Estimates for ideal, clean interfaces

- Pnma PtSi(100) on Pm-3m LaZn(100): ML-predicted r²SCAN+rVV10 W_sep 3.42 J/m2